ML estimates for possibly hypothetical materials (not simulated directly)

With ML-r2SCAN+rVV10 and r2SCAN, we obtain for ordered Zn0.25Cd0.75S (space group I-42m, No. 121) a C12 of 59 GPa.